Estimated by a model fitted to DFT

With ML-DFT-HSE06, we obtain for a complex of In-site Sn and P-site Te in zinc-blende InP [F-43m] (remark: shallow levels aren't counted) a transition level below conduction band (+2/0) of 0.03 eV.
With ML-DFT-HSE06, we obtain for a complex of Zr-site Hf and interstitial C in monoclinic ZrO2 [P21/c] (remark: shallow levels aren't counted) a transition level below conduction band (+1/0) of 2.11 eV.
With ML-predicted DFT-HSE06, we obtain for a complex of Ga-site As and Ga-site Ge in monoclinic Ga2O3 (remark: shallow levels aren't counted) a transition level below conduction band (+3/+1) of 1.64 eV.
With ML-estimated DFT-HSE06, we obtain for Sn on Ti's site next to Ta on Ti's site in rutile TiO2 [P42/mnm] (remark: shallow levels aren't counted) a transition level below conduction band (+1/0) of 0.2 eV.
Calculations on a complex of Hf-site La and a Hf self-interstitial in baddeleyite-type HfO2 with surrogate DFT-HSE06 (remark: shallow levels aren't counted) yield a transition level below conduction band (0/-1) of 0.66 eV.
With estimated DFT-HSE06, we obtain for a complex of Sc-site W and an O vacancy defect in cubic Sc2O3 (remark: shallow levels aren't counted) a transition level below conduction band (-1/-3) of 0.47 eV.
Calculations on a complex of Si-site Ga and interstitial Fe in α-quartz SiO2 [P3221] with surrogate DFT-HSE06 (remark: shallow levels aren't counted) yield a transition level below conduction band (0/-1) of 2.21 eV.
Calculations on a complex of O-site C and interstitial vanadium in tetragonal SrTiO3 with ML-estimated DFT-HSE06 (remark: shallow levels aren't counted) yield a transition level below conduction band (+8/+7) of 1.73 eV.